# Approximate values from a learned model for real and hypothetical materials (not simulated directly)

compound, space group, system, method, remark, result
GaGeSi2N5, P-1, -, "ML-r2SCAN, quasi-harmonic to first order", -, α_V/3 at room temperature (r2SCAN) 2 ppm/K
amorphous Sn0.1As0.29Sb0.23Se0.38, -, -, ML-r2SCAN+rVV10, a learned potential made the glass, material density 5.3 g cm⁻³
AuBaO6P2, C2/c, -, ML-DFT-r2SCAN, -, B_0 43 GPa
Mn15GaSi4, P4/mmm, (115) surface, ML-RPBE, -, *OOH adsorption energy ΔE from RPBE 2.6 eV
"InP0.5As0.5/Ga0.625In0.375As interface, pseudomorphic on GaAs0.875Sb0.125(001)", -, -, ML-HSE06+SOC, this method failed a lab check, ΔE_c (In0.375Ga0.625As relative to InAs0.5P0.5) 0.0 eV
C10H12N8O4, C2/c, -, ML-DFT-r2SCAN, without LO-TO splitting, highest-frequency Γ mode without LO–TO splitting 3298 cm-1
ZnO(10-10) contacted by NbZn3, -, -, ML-r2SCAN with HSE06 band edges, this method failed a lab check, Schottky barrier Φ_n 0.0 eV
I41/a SrZnF4(112) on C2/c Lu2SiO5(10-1), -, -, ML-r2SCAN+rVV10 with HSE06 band edges, -, ΔE_v (SrZnF4 relative to Lu2SiO5) -2.3 eV
Ca3La28Cu29AgSn7, P21/m, -, ML-DFT-r2SCAN, -, B_0 54 GPa
Mg4N4Th, I4/m, -, ML-r2SCANh, -, estimated energy gap 2.0 eV
Mg2MoO6Sr, R3, -, ML-DFT-r2SCAN, -, ion-clamped dielectric constant (r²SCAN) 4.1
ClFeO2Sr, Pnma, "Fe–Cl antisite pair, charge: 0", ML-r2SCAN+U, -, total energy change on exchanging the positions of two nearby atoms 4.2 eV
Tl3BiTe, P21/m, (20-1) surface, ML-DFT-r2SCAN, -, γ_surf 0.2 J m⁻²
CsIn5Mn3Ni, R-3m, -, ML-r2SCAN+rVV10, -, estimated energy gap 0.0 eV
Br6Cs2Sn, P6_3/mmc, -, ML-DFT-HSE06, -, electronic part of the relative permittivity (ε_el) 3.2
CdTe, F-43m, "interstitial cadmium diffusion, ion charge: 2, path: the easiest", ML-r2SCAN+rVV10 on a learned potential's paths, -, activation energy for migration 0.4 eV
Cr2Fe9Zn, P4/mmm, -, ML-DFT-r2SCAN, -, plasma frequency 3.4 eV
6H-SiC(0001) contacted by Mo3Os, -, -, ML-r2SCAN with HSE06 band edges, this method failed a lab check, Schottky barrier Φ_n 0.9 eV
CoPd2Ti3, P4/mmm, -, ML-DFT-r2SCAN, -, plasma frequency 3.8 eV
Be2ZnPo3, Fdd2, temperature: 300, ML-DFT-r2SCAN, -, mean κ_lat at room temperature with no phonon–isotope scattering (r2SCAN phonon BTE) 10 W/m-K
RbErCl4, P2/c, -, ML-DFT-r2SCAN, -, B_0 17 GPa
AlGaMnSeTe3, P1, -, ML-r2SCAN+rVV10, without LO-TO splitting, highest-frequency Γ mode without LO–TO splitting 335 cm-1
"crystalline Mo3SrC4/amorphous ZrO2 gate stack, interfacial oxygen 7 nm⁻²", -, -, ML-DFT-r2SCAN, a learned potential made the glass, work of separation W_sep without relaxation 3.0 J m⁻²
MnN2Sr, P4/nmm, -, "an ML model of the bands' velocities (r2SCAN, with PBEsol's spin-orbit correction)", -, intraband plasma energy at the r2SCAN level 2.2 eV